{"formula": "K4SrSn2I14 (221) surface", "sg": "C2, No. 5", "xc": "ML-DFT (r2SCAN)", "surface formation energy [J m⁻²]": 0.08}
{"formula": "Ba6RhBi2 (110) surface", "sg": "P21/c, No. 14", "xc": "ML-RPBE", "surface formation energy [J m⁻²]": 0.25}
{"formula": "BaCu3NbO5 (001) surface", "sg": "C2/m, No. 12", "xc": "ML-DFT (r2SCAN)", "surface formation energy [J m⁻²]": 0.63}
{"formula": "Ba2YInTe5 (111) surface", "sg": "Cmc21, No. 36", "xc": "ML-DFT (r2SCAN)", "surface formation energy [J m⁻²]": 0.42}
{"formula": "Mn8ON4 (201) surface", "sg": "P-4m2, No. 115", "xc": "ML-DFT (r2SCAN)", "surface formation energy [J m⁻²]": 1.24}
{"formula": "Li2AgSnBS5", "sg": "C2221", "case": "(201) surface", "xc": "ML-DFT (r2SCAN)", "surface formation energy [J m⁻²]": 0.39}
{"formula": "GeSi2O6 (100) surface", "sg": "Pnma, No. 62", "xc": "ML-DFT (r2SCAN)", "surface formation energy [J m⁻²]": 0.85}
{"formula": "Y5As4Te (001) surface", "sg": "Immm, No. 71", "xc": "ML-DFT (r2SCAN)", "surface formation energy [J m⁻²]": 0.77}